Machine-learning estimates, not calculations

## α-SnO, W$_{Sn}$-Y$_{Sn}$
ML-predicted DFT-HSE06 results
remark: shallow levels aren't counted
transition level above valence band (+2/+1): 0.26 eV